# Machine-learning estimates (not simulated directly)

fcc Cu(100)/tetragonal La₂O₂Te(101) interface; ML-r2SCAN+rVV10 with HSE06 band edges (remark: this method failed a lab check); n-type Schottky barrier 1.70 eV
tetragonal W₅Si₃(100)/cubic Ag₂O(110) interface; ML-r2SCAN+rVV10 with HSE06 band edges (remark: this method failed a lab check); n-type Schottky barrier 0.12 eV
P63/mmc Ta2AlC(0001) on P-3m1 MgAl2C2(10-11); ML-r2SCAN+rVV10 with HSE06 band edges (remark: this method failed a lab check); n-type Schottky barrier 1.24 eV
rutile RuO₂(100)/rhombohedral MgB₉N(101̄1) interface; ML-r2SCAN+rVV10 with HSE06 band edges (remark: this method failed a lab check); n-type Schottky barrier 1.68 eV
B2 VTc(110)/hexagonal GaP(101̄0) interface; ML-r2SCAN+rVV10 with HSE06 band edges (remark: this method failed a lab check); n-type Schottky barrier 1.11 eV
Fm-3m Ac(100) on I41/amd YPO4(100); ML-r2SCAN+rVV10 with HSE06 band edges (remark: this method failed a lab check); n-type Schottky barrier 2.13 eV
cubic TiN(100)/monoclinic LuTaO₄(111̄) interface; ML-r2SCAN+rVV10 with HSE06 band edges (remark: this method failed a lab check); n-type Schottky barrier 0.98 eV
P4/mmm CuAu(110) on I4/m Ba2CaWO6(112); ML-r2SCAN+rVV10 with HSE06 band edges (remark: this method failed a lab check); n-type Schottky barrier 0.90 eV
Fm-3m Al(110) on Immm K2PtS2(001), fit 2; ML-r2SCAN+rVV10 with HSE06 band edges (remark: this method failed a lab check); n-type Schottky barrier 1.19 eV
P63/mmc Cr2AlC(0001) on Fm-3m BaF2(111); ML-r2SCAN+rVV10 with HSE06 band edges (remark: this method failed a lab check); n-type Schottky barrier 2.28 eV
β-Ta₂N(112̄1̄)/cubic Cs₂PbCl₆(100) interface; ML-r2SCAN+rVV10 with HSE06 band edges (remark: this method failed a lab check); n-type Schottky barrier 0.48 eV
Pnma ZrGe(010) on P21/c LaVO4(010); ML-r2SCAN+rVV10 with HSE06 band edges (remark: this method failed a lab check); n-type Schottky barrier 0.66 eV
bcc K(110)/tetragonal ZnF₂(100) interface; ML-r2SCAN+rVV10 with HSE06 band edges (remark: this method failed a lab check); n-type Schottky barrier 0.29 eV
bcc W(110)/cubic GeTe(111) interface; ML-r2SCAN+rVV10 with HSE06 band edges (remark: this method failed a lab check); n-type Schottky barrier 0.16 eV
Fm-3m ScAs(100) on Fm-3m BaO(100), fit 2; ML-r2SCAN+rVV10 with HSE06 band edges (remark: this method failed a lab check); n-type Schottky barrier 0.60 eV
cubic V₃Ge(110)/fluorite CaF₂(111) interface, lattice match 3; ML-r2SCAN+rVV10 with HSE06 band edges (remark: this method failed a lab check); n-type Schottky barrier 2.29 eV
cubic NiAl(110)/cubic RbCl(100) interface; ML-r2SCAN+rVV10 with HSE06 band edges (remark: this method failed a lab check); n-type Schottky barrier 3.10 eV
fcc Ni(111)/BaZrSe₃(100) [Pm3̄m] interface, lattice match 3; ML-r2SCAN+rVV10 with HSE06 band edges (remark: this method failed a lab check); n-type Schottky barrier -0.31 eV
CsCl-type PrHg(110)/trigonal SnSe₂(0001) interface; ML-r2SCAN+rVV10 with HSE06 band edges (remark: this method failed a lab check; 4f levels left out); n-type Schottky barrier 0.13 eV
CrB-type NiB(010)/HfO₂(011) [Pbca] interface; ML-r2SCAN+rVV10 with HSE06 band edges (remark: this method failed a lab check); n-type Schottky barrier 2.67 eV
I4/mmm WSi2(110) on F-43m HfPdSn(110); ML-r2SCAN+rVV10 with HSE06 band edges (remark: this method failed a lab check); n-type Schottky barrier 0.20 eV
hexagonal V₂AlC(0001)/cubic YN(100) interface; ML-r2SCAN+rVV10 with HSE06 band edges (remark: this method failed a lab check); n-type Schottky barrier -0.18 eV
CsCl-type TbZn(110)/rhombohedral KNdS₂(101̄4) interface; ML-r2SCAN+rVV10 with HSE06 band edges (remark: this method failed a lab check; 4f levels left out); n-type Schottky barrier 0.25 eV
trigonal PtSe₂(0001)/cubic Rb₃AuO(110) interface; ML-r2SCAN+rVV10 with HSE06 band edges (remark: this method failed a lab check); n-type Schottky barrier 0.77 eV